A fitted model's guesses for real and hypothetical materials (not first-principles results).

We ran ML-DD-RSH-CAM on interstitial O in SrTlP2IO10 (space group R3m) (remark: further charges may be stable) and found that its (0/+) charge transition level above the VBM is 2.44 eV.